Machine-learning estimates, not calculations

At the ML-predicted r²SCAN level, Ag migration by the interstitial mechanism in ZrO2 (P42/nmc) (tetragonal, charge 0) shows a migration barrier of 1.43 eV. At the surrogate r²SCAN level, migration of the Ta_Ag–V_Ag pair in fcc silver shows a migration barrier of 0.69 eV. According to estimated HSE06, an Al-on-Si substitution neighboring an Al-on-Si substitution in 4H-silicon carbide has an E_bind (positive means attraction) for Al_Si (q = -1) + Al_Si (q = -1) → (Al_Si-Al_Si) (q = -2) of -0.52 eV. According to surrogate HSE06, a Mn interstitial defect neighboring a Ca-on-Al substitution in corundum (alumina) has an E_bind (positive means attraction) for Ca_Al (q = 0) + Mn_i (q = +4) → (Ca_Al-Mn_i) (q = +4) of 1.16 eV. At the estimated HSE06 level, interstitial Cr next to interstitial Ni in CaF2 (Fm-3m) (remark: shallow levels aren't counted) shows a (+5/+4) CTL above the VBM of 1.41 eV. At the ML-HSE06 level, a Cl interstitial defect neighboring a La-on-Cd substitution in zinc-blende cadmium telluride (F-43m) shows an E_bind (positive means attraction) for neutral defects of 1.56 eV. According to ML-HSE06, Sc on Ga's site next to Se on As's site in zinc-blende GaAs (F-43m) has an E_bind (positive means attraction) for Sc_Ga (q = 0) + Se_As (q = +1) → (Sc_Ga-Se_As) (q = +1) of 0.18 eV. At the ML-HSE06 level, an Y-on-W substitution neighboring a Cd-on-W substitution in tungstenite (tungsten disulfide) (P63/mmc) shows an E_bind (positive means attraction) for Cd_W (q = -2) + Y_W (q = -1) → (Cd_W-Y_W) (q = -3) of -0.51 eV. At the ML-predicted HSE06 level, La on Ga's site next to interstitial C in wurtzite GaN (P63mc) (remark: shallow levels aren't counted) shows a (0/−1) CTL above the VBM of 2.88 eV. At the ML-HSE06 level, a S-on-O substitution neighboring a Ca-on-Sn substitution in rutile tin dioxide (remark: shallow levels aren't counted) shows a (+4/+2) CTL above the VBM of 1.25 eV. According to ML-estimated HSE06, B on Zn's site next to B on Zn's site in zinc-blende ZnSe (F-43m) has an E_bind (positive means attraction) for neutral defects of 1 eV. At the surrogate HSE06 level, a Si-site vacancy neighboring a Ta-on-Si substitution in beta-silicon nitride (P63/m) shows an E_bind (positive means attraction) for neutral defects of 4.58 eV. At the surrogate HSE06 level, a Hf-site vacancy neighboring an Ag-on-Hf substitution in m-hafnium oxide (remark: shallow levels aren't counted) shows a (−2/−3) CTL above the VBM of 2.12 eV. According to surrogate HSE06, a Hf-site vacancy neighboring a P-on-Hf substitution in HfZrO4 (HZO) (Pc) (ordered alloy phase) (remark: shallow levels aren't counted) has a (−3/−5) CTL above the VBM of 4.96 eV. According to ML-HSE06, a N interstitial defect neighboring a P-on-Cu substitution in Cu2O (cuprous oxide) (Pn-3m) has an E_bind (positive means attraction) for P_Cu (q = +1) + N_i (q = 0) → (P_Cu-N_i) (q = +1) of 2.01 eV. At the ML-HSE06 level, a Li interstitial defect neighboring a Si-site vacancy in zinc-blende SiGe (ordered alloy phase) shows an E_bind (positive means attraction) for neutral defects of 1.53 eV. At the ML-predicted HSE06 level, P on Si's site next to interstitial C in diamond cubic Si (Fd-3m) (remark: shallow levels aren't counted) shows a (+1/0) CTL above the VBM of 0.57 eV. According to estimated HSE06, the O self-interstitial neighboring a Be-on-Ga substitution in monoclinic gallium oxide has an E_bind (positive means attraction) for neutral defects of 1.58 eV. At the ML-predicted HSE06 level, a Ni-on-In substitution neighboring a Be-on-In substitution in c-indium oxide shows an E_bind (positive means attraction) for Be_In (q = +1) + Ni_In (q = +1) → (Be_In-Ni_In) (q = +2) of 0.55 eV. At the ML-estimated HSE06 level, Mn_i migration in wurtzite aluminum nitride (q = +3) shows a migration barrier of 2.16 eV. At the surrogate r²SCAN level, Sn_i migration in orthorhombic disilicon dinitride oxide (q = +4) shows a migration barrier of 1.32 eV. At the ML-predicted r²SCAN level, Ar_i migration in rhombohedral lithium tantalate (q = 0) shows a migration barrier of 1 eV. According to ML-HSE06, a Be interstitial defect neighboring Bi on a lattice site in C (carbon) (Fd-3m) (remark: shallow levels aren't counted) has a (+2/+1) CTL below the CBM of 3.7 eV. At the surrogate HSE06 level, a S-on-P substitution neighboring an As-on-P substitution in zinc-blende indium phosphide (F-43m) shows an E_bind (positive means attraction) for Fermi level at the valence band maximum of -0.03 eV. At the ML-predicted HSE06 level, P on Si's site next to interstitial Cu in α-quartz SiO2 (P3221) shows an E_bind (positive means attraction) for neutral defects of 3.88 eV. At the ML-predicted HSE06 level, Ag on In's site next to Hf on Ga's site in InGaZnO4 (P2/m) (an ordered alloy) shows an E_bind (positive means attraction) for neutral defects of 2.7 eV. According to ML-estimated HSE06, a Hf-on-Zr substitution neighboring a F-on-O substitution in zircon-type ZrSiO4 has an E_bind (positive means attraction) for F_O (q = -1) + Hf_Zr (q = 0) → (F_O-Hf_Zr) (q = -1) of 0.22 eV. At the ML-estimated HSE06 level, a Si-on-O substitution neighboring an Ag-on-Ge substitution in argutite (germanium dioxide) shows an E_bind (positive means attraction) for Ag_Ge (q = -1) + Si_O (q = +2) → (Ag_Ge-Si_O) (q = +1) of 5.35 eV. According to ML-predicted HSE06, Si on Zn's site next to interstitial F in wurtzite ZnO (P63mc) has an E_bind (positive means attraction) for Si_Zn (q = +2) + F_i (q = -1) → (Si_Zn-F_i) (q = +1) of 1.07 eV.